Properties predicted by machine learning (not calculations).

When Nb2CuSn (P4/mmm) is calculated with ML-r2SCAN, the electrical resistivity at 300 K is 17.7 micro-ohm cm.
We ran ML-r2SCAN on Y2VN3 (Immm) and found that its electrical resistivity at 300 K is 67 micro-ohm cm.
When Tb2ScFe6Sb9 (P6/mmm) is calculated with ML-r2SCAN, the electrical resistivity at 300 K is 86 micro-ohm cm.
We ran ML-r2SCAN on CoNb4S8 (P63/mmc) and found that its electrical resistivity at 300 K is 125 micro-ohm cm.
We ran ML-PBEsol on Mg3CN2 (Immm) and found that its electrical resistivity at 300 K is 37.5 micro-ohm cm.
We ran ML-r2SCAN on TiTaN3 (Pnma) and found that its electrical resistivity at 300 K is 74 micro-ohm cm.
We ran ML-r2SCAN on Co7Al (Im-3m) and found that its electrical resistivity at 300 K is 7.6 micro-ohm cm.
When CaCdIn3Ga2Ni (Fm-3m) is calculated with ML-r2SCAN, the electrical resistivity at 300 K is 17.4 micro-ohm cm.
We ran ML-r2SCAN on platinum dialuminide (Fd-3m) and found that its electrical resistivity at 300 K is 13.1 micro-ohm cm.
When PaAgB2Ir3 (P4/nmm) is calculated with ML-PBEsol + spin-orbit coupling, the electrical resistivity at 300 K is 37.6 micro-ohm cm.
We ran ML-r2SCAN on Sr16AlInAg4 (P-6) and found that its electrical resistivity at 300 K is 109 micro-ohm cm.
We ran ML-r2SCAN on GaSn7 (P-43m) and found that its electrical resistivity at 300 K is 28.0 micro-ohm cm.
We ran ML-r2SCAN on Ni2Pd4P3 (Amm2) and found that its electrical resistivity at 300 K is 52 micro-ohm cm.
We ran ML-r2SCAN on Li2HgPo8Te9 (P63/mmc) and found that its electrical resistivity at 300 K is 109 micro-ohm cm.
We ran ML-PBEsol on MnFe3B4 (Pmm2) and found that its electrical resistivity at 300 K is 30.1 micro-ohm cm.
We ran ML-PBEsol on Ba3Zr8N12 (P-3m1) and found that its electrical resistivity at 300 K is 71 micro-ohm cm.